Machine-learning estimates for real and hypothetical materials (not first-principles results):

ML-r²SCAN run on Mg (Fm-3m), dilute Ti solute finished: heat of solution from its element = 0.8 eV
ML-r²SCAN run on hexagonal NbSi2Zr2 (#186) finished: plasma frequency = 3.1 eV
ML-r²SCAN run on YNi2As2 (P4/nmm) finished: shear modulus = 46 GPa
ML-r2SCAN+rVV10 with HSE06 band edges run on P4/nmm PrOCl(001) on R3c LiTaO3(11-20) (remark: 4f levels left out) finished: valence offset (film less substrate) = 0.7 eV
ML-r2SCAN+rVV10 run on orthorhombic S4Si3 (#19) finished: hole mass = 2.0 m_e
ML-r2SCAN+rVV10 with HSE06 band edges run on nickel monoaluminide (110) deposited on sodium fluoride (110) finished: electron barrier = 2.5 eV
ML-r2SCAN+rVV10 with HSE06 band edges run on lead(111) deposited on hafnium silicate (100) finished: electron barrier = 2.3 eV
ML-r2SCAN+rVV10 run on orthorhombic AsS2Zr2(010) (#71) finished: work function = 4.2 eV
ML-r²SCAN run on SmNiSiN (P4/nmm) finished: plasma energy in r2SCAN = 3.9 eV
ML-r2SCAN+U run on monoclinic Al3CrO6 (#7) finished: hole mass = 8 m_e
ML-r2SCAN+rVV10 run on cubic In32NP31(311) (#215) finished: surface energy = 1.1 J/m²
ML-r²SCAN run on GaHfBO5 (P21/c), neutral O vacancy, O-rich finished: formation energy = 5.1 eV
ML-r2SCAN+rVV10 run on zirconia(101) [P42/nmc] on top of SrN6(001) [Fddd] (remark: this method failed a lab check) finished: work of separation = 0.9 J/m²
ML-r²SCAN run on tetragonal Rh4Te(102) (#114) finished: surface energy = 1.5 J/m²
ML-DD-RSH-CAM run on rhombohedral Cu2IO6Sc (#146), V_O (remark: further charges may be stable) finished: transition level above valence band (+1/0) = 1.5 eV
ML-r²SCAN run on monoclinic Ca7GeO26Te8 (#14), 300 K finished: isotopically pure lattice thermal conductivity = 1.1 W/(m K)
ML-r²SCAN run on tetragonal CuGa4Pt3Sr2 (#115) finished: estimated band gap = 0.0 eV
ML-r²SCAN run on monoclinic Ca2Cs2O10ThV2 (#14) finished: estimated band gap = 3.9 eV
ML-r2SCAN+U run on orthorhombic KNiO4V (#62) (remark: without LO-TO splitting) finished: highest zone-center phonon = 940 cm⁻¹
ML-HSE06 + SOC run on GaAs/Al0.125Ga0.875As on In0.3Ga0.7As(001) (remark: this method failed a lab check) finished: hole barrier from the first layer into the second = 0.1 eV
ML-r2SCAN+rVV10 run on cubic MoO4Rb2 (#227) finished: shear modulus = 15 GPa
ML-r2SCAN+rVV10 run on LaRh(001) [Cmcm] on top of SrN2O6(110) [Pa-3], lattice match 2 (remark: this method failed a lab check) finished: work of separation = 2.2 J/m²
ML-r²SCAN run on orthorhombic IrScTe3 (#29) finished: formation energy = -0.8 eV per atom
ML-r²SCAN run on Ti3Pt5 on Ge(111) finished: interface energy = 0.7 J/m²
ML-HSE run on V2Ir2InAs (Pm), V vacancy (remark: further charges may be stable) finished: transition level above valence band (+1/0) = 0.5 eV
ML-r2SCAN+rVV10 run on rhombohedral Gd2(Sc3H2O6)3·6H2O (#155) finished: estimated band gap = 2.4 eV
ML-HSE run on Ho2MgGe2 (P4/mbm) (remark: 4f levels left out) finished: estimated band gap = 0.0 eV
ML-r2SCAN+rVV10 run on monoclinic Ba2FP (#3) (remark: without LO-TO splitting) finished: highest zone-center phonon = 268 cm⁻¹
ML-r2SCAN with HSE06 band edges run on monoclinic BeSb2 (#15), Mg_Sb (remark: further charges may be stable) finished: transition level above valence band (0/-1) = 0.1 eV
ML-r²SCAN run on Ba2ScPt4In3 (P-4m2) finished: shear modulus = 17 GPa
ML-r²SCAN run on orthorhombic Mn16Pt35Rh5TiW7 (#65) finished: formation energy = -0.5 eV per atom
ML-HSE06 + SOC run on AlSb0.5625As0.4375/In0.25Al0.5625Ga0.1875As interface, pseudomorphic on InP(001) (remark: this method failed a lab check) finished: hole barrier from the first layer into the second = 0.3 eV